| crystal | symmetry | functional | result |
|---|---|---|---|
| triclinic Cu3HfO5 | P-1, #2 | ML-r2SCAN, quasi-harmonic to first order | direction-averaged linear expansion coefficient αL(300 K) computed with the r2SCAN functional 7 ×10⁻⁶ K⁻¹ |
| cubic AlFePt2 | Fm-3m, #225 | ML-DFT-r2SCAN | mean linear CTE at 300 K 12 ×10⁻⁶ K⁻¹ |
| tetragonal AgC3HfNpZr2 | I-4, #82 | ML-r2SCAN, quasi-harmonic to first order | direction-averaged linear expansion coefficient αL(300 K) computed with the r2SCAN functional 7 ×10⁻⁶ K⁻¹ |
| tetragonal La5Si3 | I4/mcm, #140 | ML-DFT-r2SCAN | mean linear CTE at 300 K 12 ×10⁻⁶ K⁻¹ |